Estimates, from a fitted model

# ML-estimated modulus of rigidity [GPa]; ML-estimated Debye temperature Θ_D [kelvin]; ML-estimated thermal conductivity [W/(m K)]
Ni₅P₄O₁₅ 63 575 5.3
thulium zirconium carbide TmZr₄C₄ (space group I4/m, no. 87) 131 569 23.7
Ca₀.₉₅Sr₀.₀₅CO₃ 33.4 487 1.83
CaTi(CO₃)₂ 38.8 500 3.89
ClF₅ 5.1 184 1.09
yttrium manganese palladium phosphide Y₂Mn₃Pd₉P₇ (space group P6̄, no. 174) 53 284 4.33
Co2NiPt 84 357 98
TcIr3O8 84 408 15.1
Ga₀.₀₄Cu₂Ge₀.₉₆Se₃ 22.1 242 1.61
Mg₁.₉Ba₀.₁Si₀.₇₉Sn₀.₂Sb₀.₀₁ 42.9 468 2.82
Si₂S₂O 14.6 298 5.8
potassium calcium hydride KCaH₃ 20.0 426 5.5
Ge₁.₃₄Nb₂.₆₆ 100 424 19.4
Ca2YbAl3SiC3 73 497 5.5
Ti-Cu compound Ti₉Cu 44.1 381 10.6
V-Cr-Ga compound V₁.₉₆Cr₀.₀₄Ga₂₀.₂ (space group Fd3̄m, no. 227) 29.6 246 15.0
iron strontium gallium sulfide Fe₂SrGa₂S₇ 20.8 269 1.66
rhenium phosphide Re₃P₇ 144 557 17.6
Mn₂.₄₃Fe₀.₄₄₆₅Cr₀.₀₂₃₅Ca₀.₁₂Al₁.₉₈Si₃O₁₂ 96 724 4.28
ZnAg2Bi2Se 15.3 138 0.62
Bi₀.₅₄Sb₁.₄₆Te₃ 19.3 166 1.17
Ni-Pt compound Ni₀.₁₉Pt₀.₈₁ 80 269 57
cesium neodymium fluoride CsNdF₄ 19.9 243 1.67
SiMoC₅Cl₃O₅ 6.7 211 3.80